All values below are estimates from a machine-learned model of what the named method would give, not calculations or measurements. Some random noise has been added.

Using estimated HSE06, we find that the pairing energy for neutral pair from neutral constituents (positive = bound) for a defect pair of nickel substituting for lanthanum and nickel substituting for lanthanum in hexagonal lanthanum oxide (No. 164) is about 0.3 eV.
Estimated best-site segregation energy for the RuO2/Si(001) interface with the Ga_Si substitutional defect (remark: an idealized interface) (estimated r²SCAN): -0.41 eV.
Note that the estimated r²SCAN segregation energy (minimum dopant energy over interface sites minus its energy within the semiconductor) for a single Li interstitial at the interface of Zn (hcp) on Si(001) (remark: an idealized interface) is -1.0 eV.
The interstitial detachment energy (cost of moving the added interstitial far from the cluster, all species neutral) that estimated HSE06 assigns to Ge containing the Zn_i defect attached to the vacancy-centred Sn2V cluster is about 3.73 eV.
Note on vanadium on a lattice site complexed with Al on a lattice site in α-Ge: complex binding energy (positive means attraction) for neutral pair from neutral constituents with estimated HSE06 is about 0.02 eV.
Applied to a film of Au(111) on HfN(110) (rock salt structure) with Mg at an areal density of 2.8 nm^-2 at the interface (remark: this method has passed no lab check, and failed one on pairs that react), estimated r2SCAN+rVV10 gives the relaxed film-substrate work of separation as about 3.09 J m-2.
Estimated r2SCAN+rVV10 | Au(001) on NiGe(011) (MnP structure) with 5.6e14 atoms/cm² of H where the two meet (remark: this method has passed no lab check, and failed one on pairs that react) | work of separation after relaxation | 1.92 J m-2
Estimated r²SCAN dopant segregation energy (positive if the dopant prefers the semiconductor interior to every interface site) for the a-Dy2O3/SiGe(001) heterointerface hosting interstitial S (remark: an idealized interface; a learned potential made the glass): -2.4 eV.
Based on estimated r²SCAN, the best-site segregation energy for S substituting for Si at the boundary between Si(110) and a film of Cu (remark: an idealized interface) is estimated at about -1.9 eV.
Here the E_b for neutral pair from neutral constituents (energy released on pairing) for a defect pair of an interstitial niobium atom and manganese at a substitutional site (Nbᵢ–Mn_{Si}) in diamond cubic silicon is given by estimated HSE06 as 2.47 eV.
